# Output of a DFT surrogate (not calculations)

Task: estimate the ML-r2SCAN+rVV10 result for Pb(111) on B-ended W2B(001) (CuAl2 structure) (remark: this method failed a lab check).
Answer: work of separation 1.47 J/m²

Q: What does ML-r2SCAN+rVV10 give for the interface between Ir(001) and rock salt-type HfC(001) (remark: this method failed a lab check)?
A: The work of separation is 3.89 J/m².

Q: What does ML-r2SCAN+rVV10 give for the interface between Ni(111) and FeSi-type CoSi(110) (remark: this method failed a lab check)?
A: The work of separation is 3.91 J/m².

Q: What does ML-r2SCAN+rVV10 give for the interface between Sn(100) and BaO-ended cubic perovskite-type BaZrO3(001) (remark: this method failed a lab check)?
A: The work of separation is 0.64 J/m².

Q: What does ML-r2SCAN+rVV10 give for Ni(111) on La2SiO5(−101) (X1 oxyorthosilicate structure) (remark: this method failed a lab check)?
A: The work of separation is 1.21 J/m².

Q: What does ML-r2SCAN+rVV10 give for Ir(001) on VB(111) (CrB structure) (remark: this method failed a lab check)?
A: The work of separation is 5.75 J/m².

Task: estimate the ML-r2SCAN+rVV10 result for the interface between Cr(110) and CrB-type VB(101) (remark: this method failed a lab check).
Answer: work of separation 4.51 J/m²

Q: What does ML-r2SCAN+rVV10 give for the interface between Re(0001) and TiSi2(001) (C54 type) (remark: this method failed a lab check)?
A: The work of separation is 4.65 J/m².

Task: estimate the ML-r2SCAN+rVV10 result for Cu(111) on B-ended TiB2(0001) (aluminium diboride structure) (remark: this method failed a lab check).
Answer: work of separation 4.05 J/m²

Task: estimate the ML-r2SCAN+rVV10 result for Os(0001) on Zr-ended SrZrO3(101) (orthorhombic perovskite structure) (remark: this method failed a lab check).
Answer: work of separation 1.61 J/m²

Q: What does ML-r2SCAN+rVV10 give for the interface between Au(001) and monazite-type LaPO4(010) (remark: this method failed a lab check)?
A: The work of separation is 0.53 J/m².

Q: What does ML-r2SCAN+rVV10 give for Sr(111) on Zr-ended SrZrO3(101) (orthorhombic perovskite structure) (remark: this method failed a lab check)?
A: The work of separation is 1.23 J/m².

Task: estimate the ML-r2SCAN+rVV10 result for the interface between Ir(111) and wurtzite-type BeO(10−10) (remark: this method failed a lab check).
Answer: work of separation 0.77 J/m²

Task: estimate the ML-r2SCAN+rVV10 result for the interface between Os(0001) and TiO2(101) (rutile type) (remark: this method failed a lab check).
Answer: work of separation 1.67 J/m²

Task: estimate the ML-r2SCAN+rVV10 result for the interface between Hf(0001) and Zr-ended orthorhombic perovskite-type CaZrO3(010) (remark: this method failed a lab check).
Answer: work of separation 2.22 J/m²

Q: What does ML-r2SCAN+rVV10 give for the interface between Bi(0001) and β-YF3-type YF3(001) (remark: this method failed a lab check)?
A: The work of separation is 0.30 J/m².

Task: estimate the ML-r2SCAN+rVV10 result for the interface between In(101) and rock salt-type KCl(001) (remark: this method failed a lab check).
Answer: work of separation 0.25 J/m²

Q: What does ML-r2SCAN+rVV10 give for the interface between Co(0001) and C(110) (diamond type) (remark: this method failed a lab check)?
A: The work of separation is 4.70 J/m².

Q: What does ML-r2SCAN+rVV10 give for the interface between RuAl(110) and Ta-ended CuAl2-type Ta2B(001) (remark: this method failed a lab check)?
A: The work of separation is 5.12 J/m².

Task: estimate the ML-r2SCAN+rVV10 result for the interface between CuZn(110) and calcium hexaboride-type YB6(111) (remark: this method failed a lab check).
Answer: work of separation 1.73 J/m²

Task: estimate the ML-r2SCAN+rVV10 result for the interface between TiN(001) and scheelite-type BaWO4(001) (remark: this method failed a lab check).
Answer: work of separation 0.73 J/m²

Task: estimate the ML-r2SCAN+rVV10 result for the interface between Bi(0001) and rock salt-type KBr(110) (remark: this method failed a lab check).
Answer: work of separation 0.20 J/m²

Q: What does ML-r2SCAN+rVV10 give for the interface between Co(0001) and Hf-ended aluminium diboride-type HfB2(0001) (remark: this method failed a lab check)?
A: The work of separation is 5.00 J/m².

Task: estimate the ML-r2SCAN+rVV10 result for the interface between Fe(110) and C(110) (diamond type) (remark: this method failed a lab check).
Answer: work of separation 5.15 J/m²